Estimated by a model fitted to DFT

Crystal	Functional	Work of separation W$_{sep}$ [J/m2]
P63/mmc Hf(10-10) on Fm-3m ScS(100)	surrogate r²SCAN+rVV10	1.92